Output of a DFT surrogate for materials that may not exist (not first-principles results):

According to an ML model of the study of a defect (r2SCAN, against HSE06's band edges), H in an interstitial position (H_i) in Ga2Al4O9 (No. 165) (remark: further charges may be stable) has a defect's formation energy in mid-gap, under the growth that favours it of 1.50 eV.